NaTa$_7$Nb$_2$C$_9$(001) [P4/mmm] by ML-r²SCAN -> specific surface energy 0.62 J/m^2
interface of ZnCdSe (Zn content 62.5%) with CdSe, coherently strained to (001)-oriented ZnTe by ML-HSE06 + spin-orbit coupling (remark: this method failed a lab check) -> valence band offset of Zn$_{0.625}$Cd$_{0.375}$Se with respect to CdSe 0.15 eV
La$_2$YMgTe$_5$ [Cmc2$_1$] by ML-r²SCAN (remark: without LO-TO splitting) -> maximum zone-center phonon frequency (no LO-TO splitting) 261 cm⁻¹
BaAl$_2$(AsO$_4$)$_2$(OH)$_2$ [P$\bar{3}$m1], 300 K by ML-r2SCAN+U -> lattice contribution to thermal conductivity in the isotopically pure limit 3.5 W/(m·K)
amorphous Hf80Y13Ti7 oxide by ML-r2SCAN+rVV10 (remark: a learned potential made the glass) -> formation energy per atom -3.74 eV per atom
Sr2Sc2Ga5Cu7 [Cm] by ML-r²SCAN -> estimated band-gap energy 0.00 eV
SiGe(001) contacted by RhGa by ML-r²SCAN -> specific interface energy γ$_i$ 0.58 J/m^2
ordered LaRh$_2$Ge$_{0.5}$Si$_{1.5}$ [P$\bar{4}$m2] by ML-r²SCAN -> estimated band-gap energy 0.00 eV
silver containing dissolved chromium at 700 kelvin by ML-r²SCAN -> segregation free energy at grain boundaries (ΔF$_{seg}$) -0.03 eV
ordered Cs$_3$TeSe$_{2.5}$S$_{4.5}$ [Pca2$_1$], selenium-on-cesium antisite defect (Se$_\text{Cs}$) by ML-DD-RSH-CAM (remark: further charges may be stable) -> (0/-) acceptor level above the valence band 1.45 eV
LaHfGe [I4/mmm] by ML-r²SCAN -> incompressibility 74 GPa
Ag2SnTeS2 [Imm2], Li on Sn's site, in the growth that favours it most by ML-r2SCAN+rVV10 with HSE06 band edges (remark: further charges may be stable) -> defect formation energy E^f for a mid-gap Fermi level 1.60 eV
TiPt5Ge [P4/mmm] by ML-PBEsol + spin-orbit coupling -> electrical resistivity at 300 K 22.5 μΩ·cm
cubic Ca$_3$BiN(100) on cubic HfC(100) by ML-r2SCAN+rVV10 (remark: this method failed a lab check) -> work of separation (WoS) 1.42 J/m^2
Y2CuSn3 [Fmmm] by ML-r²SCAN -> formation energy from the elements -0.53 eV per atom
amorphous Mg0.6Be0.4O1.37N0.15 on GaN by ML-r2SCAN with hybrid band edges (remark: a learned potential made the glass; this method failed a lab check) -> conduction band offset (CBO, Mg$_{0.6}$Be$_{0.4}$O$_{1.37}$N$_{0.15}$ relative to GaN) 1.89 eV